Estimated by a model fitted to DFT

ML-predicted hybrid DFT (HSE06) predicts that the Ge(Si)-F(Si) associate in diamond cubic Si has a binding energy (positive means attraction) for Fermi level in the middle of the gap of 0.49 eV.
estimated hybrid DFT (HSE06) predicts that the Liᵢ-Si(As) associate in cubic GaAs has a binding energy (positive means attraction) for neutral pair from neutral constituents of 1.72 eV.